A fitted model's guesses for known or invented materials (not first-principles results)

Crystal & Symmetry & Functional & Formation energy [eV/atom] \\
\hline
LaNi7Pt56 & Fm-3m, #225 & ML-r²SCAN & -0.08 \\
Ag2Au6BaGa2Zn4 & P4/mbm, #127 & ML-r²SCAN & -0.30 \\